Within ML-r²SCAN+rVV10, non-crystalline Si–C–N–H (22 at.% Si, 43 at.% C, 21 at.% N and 14 at.% H, density 2.214 g/cm³) (remark: a learned potential made the glass) is found to have a formation energy per atom (E_form) of -0.11 eV atom⁻¹. Al3AsP2 in P31m was studied in ML-r²SCAN+rVV10, quasi-harmonic to first order, where its average linear CTE at 300 K (r2SCAN) equals 3.6 ppm/°C. Within ML-r2SCAN, Y₆CuSe₃P₂ in I4mm is found to have a predicted bandgap energy of 0.00 eV. Within ML-r²SCAN+rVV10, amorphous Mg70Si30 oxynitride with 48% N (remark: a learned potential made the glass) is found to have a ρ of 2.88 g/cm³. Within ML-r²SCAN+rVV10, FrTlSb in C2/m is found to have an effective mass of electrons of 0.32 m_0. Sc3TaO6 in R-3 was studied in ML-GW (G0W0@r²SCAN), where its predicted bandgap energy equals 1.16 eV. Within ML-r²SCAN+rVV10 with HSE06 band edges, a SrF₂ (110)/Si (111) junction is found to have a valence band offset of SrF₂ with respect to Si of -5.69 eV. The (11-20) surface of GeMo2N4 in R3m was studied in ML-PBEsol, where its vacuum work function equals 4.60 eV. Within ML-HSE06, a F_O center in Ca₃SiO in Imma (remark: further charges may be stable) is found to have a (+1/0) level relative to the valence band maximum of 0.55 eV. Within ML-r2SCAN, ZrAl₂Ge(111) in I4̄m2 is found to have a vacuum work function of 4.16 eV. Within ML-r2SCAN, FePdAs(102) in P4/nmm is found to have a surface energy σ of 0.85 J/m^2. Within ML-r2SCAN, Sc₆Zn₂Ga₆Se₁₅O₅ in P2₁2₁2₁ is found to have a predicted bandgap energy of 1.79 eV. Within ML-r²SCAN+rVV10, BaSr₃Ca₃O₇(114) in Immm is found to have a surface energy σ of 0.79 J/m^2. amorphous Hf52Ti30Nb14La4 oxide was studied in ML-r²SCAN+rVV10 (remark: a learned potential made the glass), where its ρ equals 7.05 g/cm³. Within an ML model of a dielectric-dependent hybrid with spin–orbit coupling, the β-AlGaO₃–β-Al₀.₇₅Ga₁.₂₅O₃ heterointerface, (001) orientation, at the in-plane lattice constant of β-AlIn₀.₂₅Ga₀.₇₅O₃ (remark: this method failed a lab check) is found to have a conduction band offset of β-Al₀.₇₅Ga₁.₂₅O₃ with respect to β-AlGaO₃ of -0.28 eV. Within ML-r²SCAN+rVV10 with HSE06 band edges, Cr(110) on BeO(10−10) (wurtzite structure) is found to have a Schottky barrier to the conduction band of 4.99 eV. Within ML-HSE06, Mg₁₄In₂Ag₂TePd in Pm3̄m is found to have a predicted bandgap energy of 0.00 eV. Within ML-rev-vdW-DF2, Sr2O(CN2) in C2/c is found to have a formation enthalpy of -1.58 eV atom⁻¹. CsBaLaF₆ in P3 was studied in ML-PBE0, where its optical permittivity ε_opt equals 2.29. Within ML-PBEsol, Ti₃Sn₂Pt₃O₁₆ in R3̄c is found to have an incompressibility of 209 GPa. the Ag (110)/TiNiSn (110) interface was studied in ML-r²SCAN+rVV10 with HSE06 band edges (remark: this method failed a lab check), where its Schottky barrier to the conduction band equals 0.18 eV. Cr₃S₄ in C2 was studied in ML-r2SCAN, where its mean linear CTE at 300 K equals 11.7 ppm/°C. Within ML-r²SCAN+U+rVV10, CuHfCl₆ in R3̄ is found to have a predicted bandgap energy of 0.81 eV. Within ML-r2SCAN, Ac₃Lu₄Mg₄Pd₂Au₆ in Amm2 is found to have a formation enthalpy of -0.79 eV atom⁻¹. Within ML-r²SCAN+rVV10 with HSE06 band edges, the monoclinic MoTe₂ (001)/BaSrTi₂O₆ (110) [perovskite (100)] interface (remark: this method failed a lab check) is found to have a Schottky barrier to the conduction band of 1.33 eV. Within ML-r²SCAN with HSE06's shift, non-crystalline Ge₂₈S₃Se₃₂Te₃₇ (remark: a learned potential made the glass; this method failed a lab check) is found to have a predicted Tauc gap energy E_T of 0.92 eV. Ba₂NpCuAgS₅ in Pbcm was studied in ML-HSE06, where its static relative permittivity equals 15.2. One cadmium and one magnesium atom with their lattice sites swapped in ordered Mg₀.₂₅Cd₀.₇₅Se in P4̄3m (charge: 0) was studied in ML-r²SCAN+rVV10, where its swap energy ΔE_swap for two nearby atoms equals 0.00 eV. CoGa₃/In₂AsP (001) was studied in ML-r²SCAN with HSE06 band edges (remark: this method failed a lab check), where its Schottky barrier to the conduction band equals -0.04 eV. amorphous Si85Al15 oxide was studied in an ML model of a learned potential, where its ρ equals 2.23 g/cm³. Within ML-r²SCAN+rVV10, Se₃₂H₂₆N₂O₂S₄ in P1̄ is found to have a m_h* of 4.4 m_0. CaMg5In7 in Imm2 was studied in ML-r2SCAN, where its plasma energy equals 5.39 eV.